MoSi2(110) (I4/mmm)/MgO2H2(0001) (P-3m1) interface, coincidence cell 2 by ML-r2SCAN+rVV10 with HSE06 band edges (remark: this method failed a lab check) => electron barrier 4.18 eV
DyH2(110) (Fm-3m)/SiC(110) (F-43m) interface by ML-r2SCAN+rVV10 with HSE06 band edges (remark: this method failed a lab check; 4f levels left out) => electron barrier 0.56 eV
Mo2N(001) (I41/amd)/TeO2(101) (P41212) interface by ML-r2SCAN+rVV10 with HSE06 band edges (remark: this method failed a lab check) => electron barrier 1.55 eV
Nb5Se4(100) (I4/m)/Cu2O(110) (Pn-3m) interface by ML-r2SCAN+rVV10 with HSE06 band edges (remark: this method failed a lab check) => electron barrier 0.95 eV
Nb(110) (Im-3m)/Mg2NF(001) (I41/amd) interface by ML-r2SCAN+rVV10 with HSE06 band edges (remark: this method failed a lab check) => electron barrier 1.11 eV
ZrGe(110) (Pnma)/CaTiSiO5(100) (P21/c) interface by ML-r2SCAN+rVV10 with HSE06 band edges (remark: this method failed a lab check) => electron barrier 0.40 eV
ZrN(100) (Fm-3m)/BiOF(001) (P4/nmm) interface by ML-r2SCAN+rVV10 with HSE06 band edges (remark: this method failed a lab check) => electron barrier 0.00 eV
Ru(0001) (P63/mmc)/LaGaO3(110) (Pnma) interface by ML-r2SCAN+rVV10 with HSE06 band edges (remark: this method failed a lab check) => electron barrier 2.42 eV
LaB6(111) (Pm-3m)/Si(111) (Fd-3m) interface, coincidence cell 2 by ML-r2SCAN+rVV10 with HSE06 band edges (remark: this method failed a lab check) => electron barrier 0.56 eV
NbTe4(100) (P4/mcc)/GaN(11-20) (P63mc) interface by ML-r2SCAN+rVV10 with HSE06 band edges (remark: this method failed a lab check) => electron barrier 1.74 eV
P63/mmc Ti2InN(0001) on F-43m CdSe(100) by ML-r2SCAN+rVV10 with HSE06 band edges (remark: this method failed a lab check) => electron barrier 0.11 eV
BaNbO3(100) (Pm-3m)/ZnSb(001) (Pbca) interface by ML-r2SCAN+rVV10 with HSE06 band edges (remark: this method failed a lab check) => electron barrier 0.22 eV